{"compound": "glassy Ag12Sb42Sc46", "method": "ML-r2SCAN with HSE06's shift", "remark": "a learned potential made the glass; this method failed a lab check", "estimated band gap energy by the Tauc method [eV]": 1.7}
{"compound": "glassy Ba0.36Al0.33Y0.25Hf0.06O1.35", "method": "ML-r2SCAN with HSE06's shift", "remark": "a learned potential made the glass; this method failed a lab check", "estimated band gap energy by the Tauc method [eV]": 5.1}
{"compound": "glassy B0.6Ge0.16Si0.15Ti0.09O1.7", "method": "ML-r2SCAN with HSE06's shift", "remark": "a learned potential made the glass; this method failed a lab check", "estimated band gap energy by the Tauc method [eV]": 5.2}
{"compound": "glassy Ge49Sb39Te12", "method": "ML-r2SCAN with HSE06's shift", "remark": "a learned potential made the glass; this method failed a lab check", "estimated band gap energy by the Tauc method [eV]": 0.3}
{"compound": "glassy Zn0.54Ge0.46O1.46", "method": "ML-r2SCAN with HSE06's shift", "remark": "a learned potential made the glass; this method failed a lab check", "estimated band gap energy by the Tauc method [eV]": 3.2}
{"compound": "amorphous Al53Mg24P23 oxide", "method": "ML-r2SCAN with HSE06's shift", "remark": "a learned potential made the glass; this method failed a lab check", "estimated band gap energy by the Tauc method [eV]": 6.0}
{"compound": "amorphous Ge27Si19Te25S29", "method": "ML-r2SCAN with HSE06's shift", "remark": "a learned potential made the glass; this method failed a lab check", "estimated band gap energy by the Tauc method [eV]": 1.0}
{"compound": "glassy La0.44Zr0.34Ti0.17Sr0.05O1.73", "method": "ML-r2SCAN with HSE06's shift", "remark": "a learned potential made the glass; this method failed a lab check", "estimated band gap energy by the Tauc method [eV]": 4.7}